Machine-learning estimates, not calculations

1. BaNbO3(111) [Pm-3m] grown on BiO2(100) [C2/c]: estimated r2SCAN+rVV10 (remark: this method failed a lab check: work of separation) ideal work of separation (W_sep) 5.63 J m-2
2. BaPd(111) [Cmcm] grown on CoSb3(110) [Im-3]: estimated r2SCAN+rVV10 (remark: this method failed a lab check: work of separation) ideal work of separation (W_sep) 1.57 J m-2
3. Li3PO4(010)–Ir(001) interface: estimated r2SCAN+rVV10 (remark: this method failed a lab check: a work of adhesion's change between two substrates) separation work 1.03 J m-2
4. LuRh2(111) [Fd-3m] grown on Ca(111) [Fm-3m]: estimated r2SCAN+rVV10 ideal work of separation (W_sep) 2.83 J m-2